Surrogate-model predictions

Q: What does ML-predicted r2SCAN+rVV10 give for TiIr3 (110)/LaMg3 (100)?
A: The ideal work of separation is 4.25 J/m2.

Q: What does ML-predicted r2SCAN+rVV10 give for P-3m1 TiTe2(0001) on Cmcm ZrSi(001)?
A: The ideal work of separation is 1.07 J/m2.

Q: What does ML-predicted r2SCAN+rVV10 give for P63/mmc Ru(0001) on P4/nmm PaAs2(001)?
A: The ideal work of separation is 3.29 J/m2.

Task: estimate the ML-predicted r2SCAN+rVV10 result for Ti2GaC (0001)/SrO (100) (remark: this method failed a lab check: work of separation).
Answer: ideal work of separation 0.89 J/m2

Q: What does ML-predicted r2SCAN+rVV10 give for Pd7Se4 (110)/CaZnF4 (101) (remark: this method failed a lab check: work of separation)?
A: The ideal work of separation is 0.68 J/m2.

Task: estimate the ML-predicted r2SCAN+rVV10 result for a film of Ce (001) on N-ended tungsten carbide-type TaN (0001) (remark: this method has passed no lab check, and failed one on pairs that react).
Answer: ideal work of separation 5.66 J/m2

Task: estimate the ML-predicted r2SCAN+rVV10 result for Hf5Te4 (100)/Co2MnSn (111).
Answer: ideal work of separation 2.44 J/m2

Q: What does ML-predicted r2SCAN+rVV10 give for TaAs2 (20-1)/Ca4Bi2O (001) (remark: this method failed a lab check: work of separation)?
A: The ideal work of separation is 0.98 J/m2.